According to ML-r2SCAN meta-GGA, amorphous SiO2/HfO2 with an oxide layer of 75% Sr and 25% Be (remark: a learned potential made the glass; this method failed a lab check; the HfO2 is largely crystalline) has a threshold voltage shift ΔVth of -0.956 V.